Estimates, from a fitted model

Columns: ML-estimated c lattice parameter [Å]; ML-estimated point of fusion [K]; ML-estimated thermal conductivity [W/(m K)]
NaSr3IrSe6 (R-3c), 12.4 1370 0.77
Sb2Mn0.67Co0.33O4 (P42/mbc), 6.8 1069 2.11
CeCdAgP2 (P-3m1), 7.8 1370 1.78
F4I3Mo3Rb (P31c), 10.3 794 1.08
Co$_{0.9}$Pd$_{0.1}$Sn (P6/mmm), 6.6 1303 9.3
FeCO2 (I-42d), 7.9 1091 6.0
BaLiCO$_3$F (P-6m2), 4.38 1258 1.69
LaCuAsO (P4/nmm), 8.3 1756 2.51
Lu$_2$O$_2$CN$_2$ (P-3m1), 9.0 2062 5.8
Ru$_2$Mg$_2$Y (I4/mmm), 11.6 1316 22.8
Au$_{11}$La (I4$_1$/amd), 6.9 1354 43.7
SnCuBa (P6$_3$/mmc), 10.3 1151 6.4
PrSn0.75PdPb0.25 (P-62m), 4.86 1530 6.9
B$_2$FeO$_4$ (I4/mmm), 7.7 1494 8.3
HoMn2C2 (I4/mmm, tetragonal), 9.2 2038 16.4
Cs2Ti2CdO6 (R-3m), 14.8 1363 1.28